{"compound": "Li3Sr2US6", "space_group": "R3", "method": "ML-DFT (r2SCAN)", "ε(0)": 13.8}